tetragonal GeSn$_{4}$Cu (P4/mmm, No. 123)
functional: ML-r²SCAN
resistivity times mean free path along best axis: 11 ×10⁻¹⁶ Ω m²

tetragonal Ga$_{4}$Al$_{5}$Co (P4/mmm, No. 123)
functional: ML-r²SCAN
resistivity times mean free path along best axis: 8 ×10⁻¹⁶ Ω m²

monoclinic Fe$_{2}$Ti$_{3}$Si$_{4}$ (C2/m, No. 12)
functional: ML-r²SCAN
resistivity times mean free path along best axis: 25 ×10⁻¹⁶ Ω m²

tetragonal RuMnYSi$_{2}$ (I-4m2, No. 119)
functional: ML-r²SCAN
resistivity times mean free path along best axis: 17 ×10⁻¹⁶ Ω m²

tetragonal Eu$_{8}$As$_{3}$PI$_{3}$Br (P4mm, No. 99)
functional: ML-r2SCAN+rVV10
resistivity times mean free path along best axis: 207 ×10⁻¹⁶ Ω m²

tetragonal Sc$_{4}$Y$_{2}$Ge$_{3}$O$_{2}$ (I4/mmm, No. 139)
functional: ML-r²SCAN
resistivity times mean free path along best axis: 27 ×10⁻¹⁶ Ω m²

tetragonal Y$_{3}$HfMg$_{2}$ (P4/mmm, No. 123)
functional: ML-r²SCAN
resistivity times mean free path along best axis: 18 ×10⁻¹⁶ Ω m²

ScS2 (R3m)
functional: ML-r2SCAN+rVV10
resistivity times mean free path along best axis: 15 ×10⁻¹⁶ Ω m²

monoclinic PdCoHf$_{2}$ (P2$_{1}$/m, No. 11)
functional: ML-r²SCAN
resistivity times mean free path along best axis: 17 ×10⁻¹⁶ Ω m²

hexagonal Ti$_{6}$BAs$_{2}$ (P-62m, No. 189)
functional: ML-r²SCAN
resistivity times mean free path along best axis: 17 ×10⁻¹⁶ Ω m²

tetragonal Pt$_{5}$CoTe (P4/mmm, No. 123)
functional: ML-r²SCAN
resistivity times mean free path along best axis: 19 ×10⁻¹⁶ Ω m²

rhombohedral BiRh$_{8}$La$_{3}$ (R3m, No. 160)
functional: ML-r²SCAN
resistivity times mean free path along best axis: 19 ×10⁻¹⁶ Ω m²

orthorhombic ZnNiAu$_{2}$ (Fmmm, No. 69)
functional: ML-r²SCAN
resistivity times mean free path along best axis: 11 ×10⁻¹⁶ Ω m²

tetragonal CuAu$_{12}$Co$_{3}$ (P4/mmm, No. 123)
functional: ML-r²SCAN
resistivity times mean free path along best axis: 13 ×10⁻¹⁶ Ω m²

monoclinic NiMg$_{8}$La$_{3}$Sr (P2/c, No. 13)
functional: ML-r²SCAN
resistivity times mean free path along best axis: 23 ×10⁻¹⁶ Ω m²

YMg2Ni2 (C2/m)
functional: ML-r²SCAN
resistivity times mean free path along best axis: 12 ×10⁻¹⁶ Ω m²